Estimates, from a fitted model

Table. ML-estimated direct bandgap [eV].
P2Te2W2O13: 3.1
Li2ScAlSe4: 2.7
Sr2NiAg2S2O2: 1.4
Cd9Ag6Ge7Te24S: 0.9
AgYbSiS4: 1.6
GeS0.9Se0.1: 1.6
RbSb(VO4)2: 3.7
NSb: 2.0
Tl2Ga2SeO3: 2.6
Li2.56As0.4Se0.44: 3.1
LiAl4Bi3Br18Cl4: 3.4
Al0.969Ba0.051In1.96Ga1.02P4: 2.3
SrTmCuS3: 2.7
Mn0.1Hg0.9Se: 0.51
Eu2NH: 1.0
K2PdSi2: 1.5